Estimated by a model fitted to DFT

ML-estimated r2SCAN run on wurtzite GaN, +1 state of interstitial Mo finished: rate-limiting migration barrier = 1.3 eV
ML-estimated r2SCAN run on SiC [F-43m], interstitial Ti atoms in charge state +2, 3C finished: migration barrier = 2.54 eV
ML-HSE06 run on HfO2 [P21/c], Si atom at an interstitial site, q = +2, monoclinic finished: migration barrier = 2.83 eV
ML-HSE06 run on BAs [F-43m], Zr migration by the interstitial mechanism, zinc-blende, charge +1 finished: migration barrier = 3.06 eV
estimated r2SCAN run on ZnSe [F-43m], migration of interstitial hafnium, zinc-blende, charge 0 finished: migration barrier = 1.34 eV
ML-estimated r2SCAN run on ZrO2, Ti_int [+4], tetragonal finished: kinetic barrier to long-range diffusion = 2.51 eV
estimated r2SCAN run on ZnS, interstitial W atoms in the +2 charge state, zinc-blende finished: hopping barrier for long-range diffusion = 1.01 eV
ML-predicted HSE06 run on HfZrO4, diffusing Bi interstitials [+1], ordered ferroelectric finished: migration barrier = 1.26 eV
ML-estimated HSE06 run on Ge [Fd-3m], -2 state of Ag_Ge + V_Ge complex, diamond-cubic finished: hopping barrier for long-range diffusion = 1.14 eV
ML-estimated r2SCAN run on SnO, +2 state of interstitial C, tetragonal finished: long-range migration barrier = 1.07 eV
ML-predicted HSE06 run on GeO2 [P3121], migration of interstitial carbon, α-quartz, charge +4 finished: migration barrier = 1.2 eV
estimated r2SCAN run on AlAs [F-43m], Si on interstitial sites carrying total charge -2, zinc-blende finished: migration energy = 1.03 eV
surrogate r2SCAN run on BeO [P63mc], C hopping via vacancies, wurtzite, on O's site, paired with a vacancy of O, charge -2 finished: migration barrier = 5.3 eV
estimated HSE06 run on In2O3 [Ia-3], iron migration by the vacancy mechanism, bixbyite, on In's site, paired with a vacancy of In, charge +2 finished: long-range migration barrier = 2.68 eV
ML-predicted r2SCAN run on WS2 [P63/mmc], Y(i)(+3), bulk 2H finished: diffusion barrier = 1.54 eV
ML-r2SCAN run on InGaAs2, interstitial B atoms with charge +3, ordered zinc-blende finished: energy barrier for diffusion (excluding formation) = 1.15 eV
estimated r2SCAN run on HfSiO4 [I41/amd], Ag interstitial in charge state +2, zircon-type finished: migration enthalpy = 0.25 eV
surrogate r2SCAN run on Al2O3, +2 state of substitutional Se on the O sublattice diffusing with a O vacancy, corundum finished: rate-limiting migration barrier = 2.76 eV
ML-predicted HSE06 run on Y2O3, interstitial Hf atoms, q = +4, bixbyite finished: long-range migration barrier = 2.04 eV
surrogate r2SCAN run on bixbyite Sc2O3, Fe interstitial in charge state +2 finished: activation energy for migration = 1.5 eV
ML-r2SCAN run on TiO2 [P42/mnm], Re_Ti bound to a nearest-neighbour Ti vacancy, q = -3, rutile finished: energy barrier for diffusion (excluding formation) = 2.62 eV
ML-estimated r2SCAN run on GaAs, F_As-V_As pair, q = -1, zinc-blende finished: activation energy for migration = 2.58 eV
surrogate HSE06 run on fluorite CaF2, N(i) in the +3 charge state finished: migration barrier = 1.05 eV
estimated HSE06 run on MoS2, P in interstitial configuration in charge state +3, bulk 2H finished: hopping barrier for long-range diffusion = 1.37 eV
estimated HSE06 run on garnet Y3Al5O12, O-site Cl with an adjacent O vacancy [+3] finished: long-range migration barrier = 1.89 eV
ML-r2SCAN run on TaN [P-6m2], N-site Au with an adjacent N vacancy, WC-type finished: migration barrier = 4.9 eV
ML-estimated r2SCAN run on hexagonal La2O3, interstitially diffusing Br carrying total charge +3 finished: long-range migration barrier = 1.51 eV
ML-estimated r2SCAN run on SiO2 [P3221], Te in interstitial configuration carrying total charge +2, α-quartz finished: diffusion barrier = 0.55 eV
ML-estimated r2SCAN run on Au [Fm-3m], mobile interstitial He, fcc finished: diffusion barrier = 0.16 eV
ML-predicted r2SCAN run on YOF, interstitially diffusing Fe in the 0 charge state, rhombohedral finished: hopping barrier for long-range diffusion = 1.69 eV
ML-predicted r2SCAN run on bulk hexagonal BN, interstitially diffusing Ru [+1] finished: hopping barrier for long-range diffusion = 0.51 eV
ML-r2SCAN run on CdTe [F-43m], S migration by the vacancy mechanism, zinc-blende, on Te's site, paired with a vacancy of Te, charge +2 finished: migration barrier = 1.15 eV